Values estimated by a neural network for known or invented materials

Crystal & Symmetry & Method & Remark & Result \\
\hline
Tl2Sn3Cl8 & C2/m & ML-r²SCAN+U+rVV10 & - & isochoric specific heat at 298 K 0.306 J/(g K) \\
tetragonal MgSrCa$_2$P$_2$O & I4mm & ML-r²SCAN+rVV10 and r²SCAN & - & largest longitudinal e 0.89 C/m² \\
Th6AlCuTe8O2 & Fdd2 & ML-r2SCAN meta-GGA & - & lowest plasma frequency 0.60 eV \\
Mo$_{0.48}$H$_{0.31}$C$_{0.21}$ glass (ρ = 1.947 g/cm³) & - & ML-r²SCAN+rVV10 & a learned potential made the glass & mean bond length 2.149 Å \\